At the ML-r2SCAN+rVV10 shifted to the HSE06 gap level, SrLuAgSe₃ in Cmcm, no. 63 shows a coefficient of direct absorption for 589 nm light of 0.0 per μm. At the ML-r²SCAN level, Y3Cu7Al2 in Ima2 shows a maximum spin moment within an atomic sphere of 0.23 μ_B. According to ML-r2SCAN+rVV10, the neutral point defect V_S in YSc₂S₂ in R3̄m, no. 166 has a vacancy-induced change in total magnetic moment of 0.002 μ_B. According to ML-r²SCAN, CuZr₂TeS₈ in C2/m, no. 12 has a Pugh's ratio B/G of 1.86. At the ML-r2SCAN+rVV10 level, Cs2Na5O2Cl3 in C2 shows a m_h* along c of 12.4 mₑ. According to ML-r²SCAN, UNp₄S₁₀ in I4/m, no. 87 has a T_D derived from the average phonon frequency of 344 K. At the ML-r2SCAN+rVV10 level, R-3m Sb(0001) on F-43m TaRuSb(110) shows a minimum interfacial distance of 2.71 Å. At the ML-r²SCAN level, WN₅Sr₆Cu₆ in Pmm2, no. 25 shows an E of 84 GPa.